Surrogate-model predictions

Q: What does surrogate HSE06 give for interstitial Co next to interstitial H in α-Al2O3?
A: The binding energy (positive if they attract) (Co_i(0) + H_i(-1) → Co_i–H_i(-1)) is 0.7 eV.

Task: estimate the ML-estimated HSE06 result for interstitial Ni, q = +2 in SiC (4H).
Answer: migration energy 2.33 eV

Task: estimate the estimated HSE06 result for the Be_Zn-Sn_Ga pair in InGaZnO4 in P2/m (an ordered alloy).
Answer: charge-neutral pair binding energy 0.11 eV

Q: What does surrogate r2SCAN give for Bi migration by the interstitial mechanism in SnO2 in P42/mnm (rutile, charge +3)?
A: The migration enthalpy is 1.46 eV.

Q: What does surrogate HSE06 give for the Be interstitial with Si occupying one Al site as its nearest neighbour in wurtzite AlN?
A: The defect-pair binding energy for Si_Al(+1) + Be_i(+2) → Si_Al–Be_i(+3) is -1.16 eV.

Q: What does surrogate r2SCAN give for interstitial Si atoms, q = +2 in fluorite CaF2?
A: The migration barrier is 1.43 eV.

Task: estimate the ML-HSE06 result for the Mg_Si-Ta_Zr pair in zircon (ZrSiO4) (remark: shallow levels aren't counted).
Answer: transition level above valence band (+2/+1) 0.36 eV

Q: What does ML-predicted HSE06 give for the Sc_Si-Na_i complex in alpha-quartz SiO2 in P3221?
A: The fixed-charge binding energy for Sc_Si(-1) + Na_i(+1) → Sc_Si–Na_i(0) is 1.32 eV.

Q: What does ML-predicted r2SCAN give for N_Si–V_Si pair in fluorite-type NiSi2?
A: The hopping barrier for long-range diffusion is 1.76 eV.

Q: What does estimated HSE06 give for the Li_Zn-K_i pair in zinc-blende ZnSe?
A: The pair binding energy (Li_Zn(-1) + K_i(+1) → Li_Zn–K_i(0)) is 0.59 eV.

Q: What does ML-predicted HSE06 give for silver replacing a silicon atom next to substitutional nitrogen on the silicon sublattice in silicon (remark: shallow levels aren't counted)?
A: The thermodynamic 0/-1 level above the valence band is 0.68 eV.

Q: What does ML-estimated HSE06 give for a complex of Hf substituting for Ga and substitutional W on the Ga sublattice in wurtzite GaN in P63mc?
A: The reaction energy gain for Hf_Ga(+1) + W_Ga(0) → Hf_Ga–W_Ga(+1) is 0.29 eV.